Machine-learning estimates, not calculations

When Co interstitial migration in zinc-blende ZnSe (q=+1) is calculated with ML-predicted r²SCAN, the migration barrier is 0.44 eV.